# Values estimated by a neural network for known or invented materials (not simulated directly)

| Formula | Symmetry | Functional | Density-of-states mass of conduction electrons [mₑ] |
|---|---|---|---|
| RbNa2FeN2O8 | P-3 | ML-r2SCAN+U | 10.6 |